A fitted model's guesses for possibly hypothetical materials (not calculations):

compound & space group & method & predicted band gap [eV] \\
\hline
Tl3SiTe3Se6 & P4/mmm & ML-r²SCAN+rVV10 & 0.0 \\
La3Mg9Tl4InPt & C2 & ML-r²SCAN & 0.0 \\
TaCrMo2Se8 & Cm & ML-optB86b-vdW & 0.0 \\
Sc3Sb2Se & C2/m & ML-r²SCAN+rVV10 & 0.0 \\
Y2Sr4Ga3C3 & C2/c & ML-r²SCAN & 0.0 \\
CaCuSO4 & Pnma & ML-r²SCAN+U & 1.9 \\
Co9Al & P4/m & ML-r²SCAN & 0.0 \\
NbAl4Ni6Rh & P-3m1 & ML-r²SCAN & 0.0 \\
Sc3AgAs9W3 & C2/m & ML-r²SCAN+rVV10 & 0.0 \\
ZnCo12CuNi2 & Fmmm & ML-r²SCAN & 0.0 \\
Mn2Ru3IrCu2 & P42/nnm & ML-r²SCAN & 0.0 \\
GdGe39AsTe7Se32 & P1 & ML-r²SCAN & 0.8 \\